Machine-learning estimates, not calculations

rock-salt TaC, Lu_Ta-V_Ta pair by surrogate r2SCAN => migration enthalpy 5.09 eV
HfO2, Be_Hf-V_Hf pair [-6], monoclinic by ML-r2SCAN => kinetic barrier to long-range diffusion 1.67 eV
ZnO (P63mc), Zn-site Zr with an adjacent Zn vacancy carrying total charge 0, wurtzite by surrogate r2SCAN => migration enthalpy 1.46 eV
GeO2 (P3121), Fe migration by the interstitial mechanism, α-quartz, charge 0 by ML-predicted HSE06 => migration energy 0.37 eV
HfSiO4, Sc interstitial carrying total charge +1, zircon-type by ML-r2SCAN => activation energy for migration 0.28 eV
NiSi (Pnma), vacancy-mediated Pt diffusion, orthorhombic, on Si's site, paired with a vacancy of Si by estimated r2SCAN => activation energy for migration 1.92 eV
Ga2O3 (C2/m), interstitial As diffusion, β-phase, charge +1 by surrogate r2SCAN => migration enthalpy 0.6 eV
WSe2 (P63/mmc), Hf interstitial in the 0 charge state, bulk 2H by ML-estimated r2SCAN => migration energy 1.72 eV
Ag (Fm-3m), Zn migration by the vacancy mechanism, fcc, on Ag's site, paired with a vacancy of Ag by ML-predicted r2SCAN => kinetic barrier to long-range diffusion 0.58 eV
zinc-blende BAs, 0 state of N_int by ML-predicted r2SCAN => migration enthalpy 1.53 eV
ZnTe (F-43m), vacancy-mediated Hf diffusion, zinc-blende, on Zn's site, paired with a vacancy of Zn, charge 0 by ML-estimated r2SCAN => diffusion barrier 1.48 eV
fluorite CaF2, 0 state of S(i) by surrogate r2SCAN => rate-limiting migration barrier 0.63 eV
rock-salt MgO, diffusing C interstitials with charge -2 by ML-predicted r2SCAN => hopping barrier for long-range diffusion 2.24 eV
tetragonal ZrO2, interstitially diffusing Co in charge state +3 by surrogate HSE06 => energy barrier for diffusion (excluding formation) 2.64 eV
YOF, interstitially diffusing Ti, q = +4, rhombohedral by ML-predicted r2SCAN => migration barrier 2.19 eV
α-quartz SiO2, H interstitial [-1] by estimated HSE06 => migration energy 0.82 eV
ZrSiO4 (I41/amd), Cd migration by the interstitial mechanism, zircon-type, charge 0 by ML-estimated HSE06 => rate-limiting migration barrier 0.23 eV
Y2O3, interstitial Pd, q = +4, bixbyite by ML-HSE06 => energy barrier for diffusion (excluding formation) 2.01 eV
3C-SiC, Cd substituting Si and migrating via a Si vacancy [-4] by estimated r2SCAN => hopping barrier for long-range diffusion 4.18 eV
CdTe (F-43m), interstitial W diffusion, zinc-blende, charge +2 by ML-predicted r2SCAN => migration energy 1.08 eV
ZnS, Ni interstitial [+2], zinc-blende by ML-r2SCAN => hopping barrier for long-range diffusion 0.74 eV
SrTiO3, +2 state of Ba on interstitial sites, tetragonal by surrogate HSE06 => migration energy 1.6 eV
Ge, Si on interstitial sites, q = +2, diamond-cubic by surrogate r2SCAN => activation energy for migration 1.03 eV
θ-Al2O3, Pd atom at an interstitial site, q = +1 by ML-HSE06 => long-range migration barrier 0.37 eV
AlAs (F-43m), migration of interstitial Lu, zinc-blende, charge +1 by ML-estimated r2SCAN => migration barrier 1.7 eV
In2O3 (Ia-3), Cl on O moving with a neighbouring V_O carrying total charge +1, bixbyite by ML-estimated r2SCAN => kinetic barrier to long-range diffusion 2.62 eV
MoS2 (P63/mmc), fluorine migration by the interstitial mechanism, bulk 2H, charge +1 by ML-predicted r2SCAN => migration barrier 1.27 eV
Y3Al5O12, vacancy-assisted Te on O sites (with V_O) with charge +2, garnet by ML-estimated r2SCAN => energy barrier for diffusion (excluding formation) 3.08 eV
zinc-blende GaAs, Ta on interstitial sites with charge +5 by ML-r2SCAN => energy barrier for diffusion (excluding formation) 2.43 eV
TiO2, interstitial Mn atoms [+3], rutile by ML-HSE06 => migration enthalpy 1.1 eV
BeO (P63mc), Hf hopping via vacancies, wurtzite, on Be's site, paired with a vacancy of Be, charge -2 by ML-predicted r2SCAN => energy barrier for diffusion (excluding formation) 2.48 eV
Sc2O3 (Ia-3), migration of interstitial Hf, bixbyite, charge +4 by ML-predicted r2SCAN => long-range migration barrier 2.27 eV